Estimates, from a fitted model

Table. ML-estimated band gap energy [eV].
BeSO3·H2O (P2_12_12_1, No. 19), 7.74
Sr2Si3Sn3Te12S2, 0.89
LiCeS3, 2.01
In2CuRbSe2O2 (I-42d, No. 122), 1.40
Cr1.6Ga0.4O3, 3.25
In0.4Ga0.6AgS2, 2.31
Pr3WBr3O6, 3.27
Mn2BN2Cl, 3.05